Properties predicted by machine learning for materials that may not exist.

## melt-quenched amorphous aluminum titanium lanthanum strontium oxide (Ti/(Al+Ti+La+Sr) = 0.35, La/(Al+Ti+La+Sr) = 0.11, Sr/(Al+Ti+La+Sr) = 0.06)
ML-r2SCAN with HSE06's shift results
remark: a learned potential made the glass; this method failed a lab check
predicted Tauc optical gap: 4.46 eV

## melt-quenched amorphous silicon indium magnesium oxide (In/(Si+In+Mg) = 0.25, Mg/(Si+In+Mg) = 0.19)
ML-r2SCAN with HSE06's shift results
remark: a learned potential made the glass; this method failed a lab check
predicted Tauc optical gap: 4.29 eV

## melt-quenched amorphous Ga-Se-Te (27 at.% Se and 20 at.% Te, balance Ga)
ML-r2SCAN with HSE06's shift results
remark: a learned potential made the glass; this method failed a lab check
predicted Tauc optical gap: 1.17 eV

## melt-quenched amorphous aluminum silicon zirconium oxide (Si/(Al+Si+Zr) = 0.41, Zr/(Al+Si+Zr) = 0.11)
ML-r2SCAN with HSE06's shift results
remark: a learned potential made the glass; this method failed a lab check
predicted Tauc optical gap: 5.74 eV

## amorphous Te75Ta18Si7 oxide
ML-r2SCAN with HSE06's shift results
remark: a learned potential made the glass; this method failed a lab check
predicted Tauc optical gap: 3.69 eV

## melt-quenched amorphous Ge-As-Se (26 at.% As and 21 at.% Se, balance Ge)
ML-r2SCAN with HSE06's shift results
remark: a learned potential made the glass; this method failed a lab check
predicted Tauc optical gap: 0.50 eV

## melt-quenched amorphous silicon aluminum magnesium oxide (Al/(Si+Al+Mg) = 0.46, Mg/(Si+Al+Mg) = 0.05)
ML-r2SCAN with HSE06's shift results
remark: a learned potential made the glass; this method failed a lab check
predicted Tauc optical gap: 6.23 eV

## melt-quenched amorphous TiYON (21.3 at.% Ti, 18.9 at.% Y, 37.7 at.% O and 22.1 at.% N)
ML-r2SCAN with HSE06's shift results
remark: a learned potential made the glass; this method failed a lab check
predicted Tauc optical gap: 3.32 eV

## melt-quenched amorphous AlZrON (20.4 at.% Al, 19.6 at.% Zr, 40.2 at.% O and 19.8 at.% N)
ML-r2SCAN with HSE06's shift results
remark: a learned potential made the glass; this method failed a lab check
predicted Tauc optical gap: 3.71 eV

## amorphous Al45Ti37Ga18 oxide
ML-r2SCAN with HSE06's shift results
remark: a learned potential made the glass; this method failed a lab check
predicted Tauc optical gap: 4.30 eV

## melt-quenched amorphous Se-As-S (13 at.% As and 3 at.% S, balance Se)
ML-r2SCAN with HSE06's shift results
remark: a learned potential made the glass; this method failed a lab check
predicted Tauc optical gap: 1.48 eV

## melt-quenched amorphous Te-Hf (7 at.% Hf, balance Te)
ML-r2SCAN with HSE06's shift results
remark: a learned potential made the glass; this method failed a lab check
predicted Tauc optical gap: 0.57 eV

## amorphous Sr82La18 oxide
ML-r2SCAN with HSE06's shift results
remark: a learned potential made the glass; this method failed a lab check
predicted Tauc optical gap: 3.89 eV

## amorphous Y56Si44 oxynitride with 31% N
ML-r2SCAN with HSE06's shift results
remark: a learned potential made the glass; this method failed a lab check
predicted Tauc optical gap: 4.40 eV

## melt-quenched amorphous AlHfON (21.6 at.% Al, 18.4 at.% Hf, 42 at.% O and 18 at.% N)
ML-r2SCAN with HSE06's shift results
remark: a learned potential made the glass; this method failed a lab check
predicted Tauc optical gap: 4.08 eV

## melt-quenched amorphous silicon strontium phosphorus oxide (Sr/(Si+Sr+P) = 0.27, P/(Si+Sr+P) = 0.12)
ML-r2SCAN with HSE06's shift results
remark: a learned potential made the glass; this method failed a lab check
predicted Tauc optical gap: 6.67 eV

## amorphous Si64P22Al14 oxynitride with 40% N
ML-r2SCAN with HSE06's shift results
remark: a learned potential made the glass; this method failed a lab check
predicted Tauc optical gap: 5.48 eV

## melt-quenched amorphous silicon phosphorus barium oxide (P/(Si+P+Ba) = 0.22, Ba/(Si+P+Ba) = 0.18)
ML-r2SCAN with HSE06's shift results
remark: a learned potential made the glass; this method failed a lab check
predicted Tauc optical gap: 6.89 eV

## amorphous P53Si47 oxynitride with 25% N
ML-r2SCAN with HSE06's shift results
remark: a learned potential made the glass; this method failed a lab check
predicted Tauc optical gap: 5.84 eV

## melt-quenched amorphous HfSiON (23.7 at.% Hf, 14.5 at.% Si, 32.1 at.% O and 29.6 at.% N)
ML-r2SCAN with HSE06's shift results
remark: a learned potential made the glass; this method failed a lab check
predicted Tauc optical gap: 3.71 eV

## melt-quenched amorphous boron silicon germanium oxide (B₀.₇₆Si₀.₁₈Ge₀.₀₆O₁.₆₂)
ML-r2SCAN with HSE06's shift results
remark: a learned potential made the glass; this method failed a lab check
predicted Tauc optical gap: 7.06 eV

## amorphous Ge12Te57Se31
ML-r2SCAN with HSE06's shift results
remark: a learned potential made the glass; this method failed a lab check
predicted Tauc optical gap: 0.77 eV

## melt-quenched amorphous gallium yttrium hafnium oxide (Y/(Ga+Y+Hf) = 0.4, Hf/(Ga+Y+Hf) = 0.11)
ML-r2SCAN with HSE06's shift results
remark: a learned potential made the glass; this method failed a lab check
predicted Tauc optical gap: 4.60 eV

## melt-quenched amorphous Te-S-Ti (15 at.% S and 7 at.% Ti, balance Te)
ML-r2SCAN with HSE06's shift results
remark: a learned potential made the glass; this method failed a lab check
predicted Tauc optical gap: 0.57 eV